These calculated values have been blurred a little, so none is exact

Formula & Symmetry & Case & Theory & Remark & Result \\
\hline
monoclinic ZrO2 & P21/c & Ge occupying one Zr site next to one Mg atom in place of a host Zr atom & approximate HSE06 & - & -2/-4 level relative to the VBM 3.87 eV \\
zinc-blende GaP & F-43m & nearest-neighbor pair of a Zn atom occupying a Ga site and Zn at a Ga site & approximate HSE06 & - & transition level for -1/-2 relative to the VBM 0.72 eV \\
HfZrO4 & Pc & Ta_Hf substitutional defect paired with La occupying one Hf site at nearest-neighbour distance, an ordered alloy & approximate HSE06 & - & transition level for -1/-2 relative to the VBM 5.27 eV \\
bixbyite In2O3 & Ia-3 & zinc at an indium site beside substitutional nitrogen on the oxygen sublattice & approximate HSE06 & - & ε(+1/-1) referenced to the valence band edge 1.49 eV \\
bulk 2H-MoS2 & - & complex of one N atom in place of a host S atom and an empty Mo lattice site at nearest-neighbour separation & approximate HSE06 & N_S–v_Mo(-1) can rearrange into a lower defect; the host may rearrange around N_S–v_Mo(-2); N_S–v_Mo can rearrange into a lower defect & -1/-2 level, VBM-referenced 0.47 eV \\
4H-SiC & - & Mg atom occupying a Si site beside a C_Si substitution & approximate HSE06 & - & transition level above valence band (0/-1) 0.94 eV \\
β-Ga2O3 & - & Ge atom occupying a Ga site next to a Si_Ga substitution & approximate HSE06 & at or just beyond a band edge in HSE06 & ε(+2/0) above the valence band maximum 4.03 eV \\
HfO2 & Pca21 & interstitial H next to the C-on-O substitution & approximate HSE06 & - & +1/-1 thermodynamic level (from VBM) 3.07 eV \\
cubic Y2O3 & - & first-neighbour pair formed by a single Al atom replacing Y and a single O vacancy & approximate HSE06 & - & ε(+2/+1) − E_V 2.91 eV \\
bulk 2H-WSe2 & - & titanium in place of one tungsten atom & approximate HSE06 & - & (-1/-2) level measured from the valence band maximum 1.03 eV \\
bulk hexagonal BN & - & C_B-O_N complex & approximate HSE06 & - & 0/-1 level, VBM-referenced 5 eV \\
hexagonal La2O3 & - & 1NN complex of Al at a site normally held by La with a vacant O site & approximate HSE06 & - & E(-1/-2) − E_VBM 5.03 eV \\
wurtzite AlN & - & 1NN complex of a single Be atom replacing Al with substitutional Y on the Al site & approximate HSE06 & the host may rearrange around Be_Al–Y_Al(+1) & ε(+1/0) − E_V 0.32 eV \\
silicon & - & single Pd atom replacing Si in the first coordination shell of one H atom in an interstitial position & approximate HSE06 & - & +1/0 thermodynamic level (from VBM) 0.07 eV \\
crystalline InGaZnO4, with Ga and Zn ordered in rows & - & Al_Zn-O_i complex & approximate HSE06 & - & E(+1/-1) − E_VBM 1.86 eV \\
α-Al2O3 & R-3c & Ca replacing an Al atom beside Ca replacing an Al atom & approximate HSE06 & - & -1/-2 ionization level above the VBM 2.27 eV \\
β-Si3N4 & P63/m & one Mg atom in place of a host Si atom and P on the Si sublattice side by side & approximate HSE06 & - & energy of the 0/-1 transition above the valence band top 0.53 eV \\
zinc-blende AlAs & - & O on As's site next to a vacancy of As & approximate HSE06 & the host may rearrange around O_As–v_As(+1); the host may rearrange around O_As–v_As(0); O_As–v_As can rearrange into a lower defect & transition level above valence band (+1/0) 1.02 eV \\
B1 MgO & - & one H atom in an interstitial position with the H interstitial as its nearest neighbour & approximate HSE06 & - & 0/-2 ionization level above the VBM 6.09 eV \\
α-quartz SiO2 & - & O interstitial beside substitutional Zr on the Si sublattice & approximate HSE06 & - & ε(0/-1) − E_V 3.33 eV \\
zinc-blende InP & - & complex of O in place of one P atom and a missing P atom & approximate HSE06 & the host may rearrange around O_P–v_P(+2); the host may rearrange around O_P–v_P(0) & thermodynamic charge transition level (+2/0) from the valence band 0.8 eV \\
rutile GeO2 & - & nearest-neighbor pair of gallium in place of one germanium atom and aluminum at a germanium site & approximate HSE06 & - & ε(-1/-2) referenced to the valence band edge 0.81 eV \\
wurtzite GaN & - & O_N-H_i pair & approximate HSE06 & - & thermodynamic charge transition level (+2/0) from the valence band 2.25 eV \\